Calculated results with some random noise added

compound	symmetry	system	functional	remark	result
wurtzite ZnO	P63mc	Al on Zn's site next to In on Zn's site	approximate HSE06	-	E_B (neutral) -0.54 eV
4H-SiC	-	aluminum atom occupying a silicon site paired with a carbon vacancy	approximate HSE06	-	0/-1 charge-state transition energy above the VBM 1.98 eV
TiO2	I41/amd	W(Ti) diffusing via V(Ti), q = -2, anatase	approximate HSE06	-	migration energy (along [1 0 0]) 2.83 eV
Hf0.5Zr0.5O2 in hafnia's polar orthorhombic form, with Hf and Zr in alternate (001) planes	-	Y-on-Zr substitution paired with the La-on-Zr substitution at nearest-neighbour distance	approximate HSE06	the host may rearrange around La_Zr–Y_Zr(+2); the host may rearrange around La_Zr(+2); the host may rearrange around Y_Zr(+1)	binding energy (positive if they attract) (Fermi level at the host's own trapped hole's level) 0.69 eV
wurtzite AlN	-	complex of one Mg atom in place of a host Al atom and the V_Al defect at nearest-neighbour separation	approximate HSE06	Mg_Al–v_Al can rearrange into a lower defect; v_Al can rearrange into a lower defect	charge-conserving binding energy for Mg_Al(-1) + v_Al(+1) → Mg_Al–v_Al(0) 0.28 eV
wurtzite GaN	-	Li_Ga-Zn_Ga complex	approximate HSE06	-	binding energy (positive if they attract) (Li_Ga(-1) + Zn_Ga(-1) → Li_Ga–Zn_Ga(-2)) 0.03 eV
monoclinic HfO2	-	complex of S in place of one O atom and S on the O site	approximate HSE06	a level of S_O–S_O may be missing	energy gain upon S_O(0) + S_O(+2) → S_O–S_O(+2) 1.35 eV
zinc-blende GaAs	-	complex of the V_As defect and Se substituting for As at nearest-neighbour separation	approximate HSE06	Se_As–v_As can rearrange into a lower defect; v_As can rearrange into a lower defect	binding energy (positive if they attract) (Se_As(+1) + v_As(+1) → Se_As–v_As(+2)) -0.36 eV
HfSiO4	I41/amd	B on Si's site next to interstitial H	approximate HSE06	-	binding energy in the neutral charge state 5.68 eV
fluorite CaF2	-	Y substituting for Ca next to a V_F vacancy	approximate HSE06	-	complex binding energy for total charge 0 0.88 eV
α-quartz SiO2	-	nearest-neighbour pair of one O atom in an interstitial position and Zr substituting for Si	approximate HSE06	-	association energy for Zr_Si(0) + O_i(+1) + h⁺ → Zr_Si–O_i(+2) 1.61 eV
2H-MoS2	-	O at a site normally held by S and a single Mo vacancy on neighbouring sites	approximate HSE06	-	transition level above valence band (0/-1) 0.04 eV